Estimates, from a fitted model

ML-estimated volume modulus [GPa]
Ni2SiH2O5: 92
C₂GaTi₃: 175
Mn2Cr3Te7: 40.5
NaZrBiSe2S: 39.4
Bi₂ZnO₄: 57
Ru₂Sc₂S₇: 93
SiS₁.₆O₀.₄: 23.5
MgH: 43.4
GaAl₅S₉: 58
Ta₀.₉₈₅Te₀.₀₅S₁.₉₅: 53
Zr₂.₃₆Ni₂Sn₀.₆₄: 138
Cr₂Ta₂Dy₆S₁₇: 82
W₃Mo₃FeO₁₃: 208
LiCa2SiHO4: 71
GdTaS0.6O3.4: 143
Sn0.99Cd0.01: 51
Fe₃O₇Nd₂: 153
NiZnSb: 107
Zr₂GdGe₂: 96
hexagonal HgCl₂C₄N₄ (#180): 9.6
Ag₁.₆₉₂Li₀.₁₀₈S: 56
Ta₂O₃: 181
Na₃Al₃Ge₆W₂O₂₄: 68
C6H7O4Br0.9Cl0.1: 12.1